Calculated results with some random noise added

When N in place of one O atom beside an Al_Hf substitution in polar orthorhombic HfO2 is calculated with approximate HSE06, the stabilization energy of the pair in Al_Hf(-1) + N_O(-1) → Al_Hf–N_O(-2) is -0.13 eV. We ran approximate HSE06 on the first-neighbour pair formed by the As_Si substitutional defect and a vacancy on the C sublattice in 4H-SiC [P63mc] and found that its energy released by the reaction As_Si(+1) + v_C(-2) → As_Si–v_C(-1) is 2.5 eV.